ML-r2SCAN+rVV10 gives I41md NbAs(103) on F-43m InP(111)A, fit 3 (remark: this method failed a lab check) an ideal work of separation of 1.28 J m-2.

ML-r2SCAN+rVV10 gives Pm-3n V3Ge(110) on Fd-3m Si(111), fit 2 (remark: this method failed a lab check) an ideal work of separation of 4.35 J m-2.

ML-r2SCAN+rVV10 predicts that P4/mmm iron platinum (101) on an Im$\bar{3}$m niobium(110) substrate (remark: this method failed a lab check) has an ideal work of separation of 4.64 J m-2.

ML-r2SCAN+rVV10 gives I4/mcm dimolybdenum boride (211) on a Pnma yttrium fluoride (010) substrate (remark: this method failed a lab check) an ideal work of separation of 0.72 J m-2.

ML-r2SCAN+rVV10 gives Pm$\bar{3}$n V$_{3}$Ge(111) on a Pnma germanium monosulfide (001) substrate (remark: this method failed a lab check) an ideal work of separation of 3.05 J m-2.

ML-r2SCAN+rVV10 gives Im$\bar{3}$m lithium(100) on a Cmmm BiTi$_{8}$O$_{7}$(010) substrate (remark: this method failed a lab check) an ideal work of separation of 1.49 J m-2.

ML-r2SCAN+rVV10 predicts that P$\bar{6}$m2 LiPd(10$\bar{1}$1) on a P$\bar{3}$m1 SrZn$_{2}$P$_{2}$(0001) substrate (remark: this method failed a lab check) has an ideal work of separation of 1.68 J m-2.

ML-r2SCAN+rVV10 predicts that I-4 Ni3P(110) on Fd-3m La2Hf2O7(110) (remark: this method failed a lab check) has an ideal work of separation of 0.89 J m-2.

ML-r2SCAN+rVV10 gives Fd$\bar{3}$m magnesium aluminate (110) on a P$\bar{4}$3m Cu$_{3}$VS$_{4}$(110) substrate (remark: this method failed a lab check) an ideal work of separation of 1.01 J m-2.

ML-r2SCAN+rVV10 gives P4/nmm praseodymium oxychloride (001) on a Pnma yttrium chromite (001) substrate (remark: this method failed a lab check) an ideal work of separation of 1.06 J m-2.

ML-r2SCAN+rVV10 gives P6$_{3}$/mmc carbon(0001) on a F$\bar{4}$3m cadmium selenide (110) substrate (remark: this method failed a lab check) an ideal work of separation of 0.23 J m-2.

ML-r2SCAN+rVV10 gives Cmcm tin selenide (010) on a P6$_{3}$/mmc Al$_{5}$C$_{3}$N(0001) substrate (remark: this method failed a lab check) an ideal work of separation of 0.47 J m-2.

ML-r2SCAN+rVV10 predicts that R3m indium monoselenide (0001) on a C222$_{1}$ Y$_{3}$TaO$_{7}$(110) substrate (remark: this method failed a lab check) has an ideal work of separation of 0.39 J m-2.

ML-r2SCAN+rVV10 gives Fm$\bar{3}$m aluminum(100) on a Pnma germanium monosulfide (100) substrate (remark: this method failed a lab check) an ideal work of separation of 0.58 J m-2.

ML-r2SCAN+rVV10 predicts that Pm-3m TlBr(100) on F-43m DyNiSb(100) (remark: this method failed a lab check) has an ideal work of separation of 0.84 J m-2.

ML-r2SCAN+rVV10 gives P2$_{1}$3 rhodium silicide (100) on a F$\bar{4}$3m zinc sulfide (110) substrate (remark: this method failed a lab check) an ideal work of separation of 0.78 J m-2.

ML-r2SCAN+rVV10 predicts that I$\bar{4}$2d silver gallium sulfide (101) on a C2/m Ni$_{3}$Sn$_{4}$(100) substrate (remark: this method failed a lab check) has an ideal work of separation of 1.61 J m-2.

ML-r2SCAN+rVV10 gives P4/mmm NbRu(101) on a Pm$\bar{3}$m cobalt aluminide (111) substrate, lattice match 3 (remark: this method failed a lab check) an ideal work of separation of 4.72 J m-2.

ML-r2SCAN+rVV10 gives Pm$\bar{3}$m strontium titanate (100) on a R$\bar{3}$m Sr$_{3}$Nb$_{2}$O$_{8}$(01$\bar{1}$2) substrate (remark: this method failed a lab check) an ideal work of separation of 1.32 J m-2.

ML-r2SCAN+rVV10 gives P63/mmc LiNbO2(0001) on Fd-3m LuRh2(100) (remark: this method failed a lab check) an ideal work of separation of 1.99 J m-2.

ML-r2SCAN+rVV10 gives 4H silicon carbide (11$\bar{2}$0) on a R3m IGZO(11$\bar{2}$0) substrate (remark: this method failed a lab check) an ideal work of separation of 2.41 J m-2.

ML-r2SCAN+rVV10 gives Fm-3m Ag(111) on Fm-3m PbS(100) (remark: this method failed a lab check) an ideal work of separation of 0.90 J m-2.

ML-r2SCAN+rVV10 predicts that F$\bar{4}$3m zinc selenide (110) on a R$\bar{3}$c rhodium trifluoride (10$\bar{1}$4) substrate, lattice match 3 (remark: this method failed a lab check) has an ideal work of separation of 1.67 J m-2.

ML-r2SCAN+rVV10 predicts that P$\bar{3}$m1 CaMg$_{2}$Sb$_{2}$(0001) on a P4/mmm titanium aluminide (101) substrate (remark: this method failed a lab check) has an ideal work of separation of 1.44 J m-2.